Within ML-r2SCAN+rVV10, ThBaP₂O₈ (P4₂/mbc) is found to have a DOS effective mass md* of the conduction band of 13.2 m_0.
HgAgNa₃AsF₁₄ (P4mm) was studied in ML-DFT (r2SCAN), where its infrared intensity sum equals 3665 km/mol.